A fitted model's guesses for materials that may not exist (not calculations).

TaRuSe4 in Pmn21 by ML-r2SCAN+rVV10 => states at Fermi level with spin-orbit coupling 0.271 per eV per atom
Ca2Pd4PtBi3 in P-4m2 by ML-r2SCAN+rVV10 => states at Fermi level with spin-orbit coupling 0.541 per eV per atom
rhombohedral Rh₃Sn₄ in R3̄m by ML-r2SCAN => states at Fermi level with spin-orbit coupling 0.386 per eV per atom
orthorhombic Mn₈Al₂Ga in Immm by ML-r2SCAN => states at Fermi level with spin-orbit coupling 0.586 per eV per atom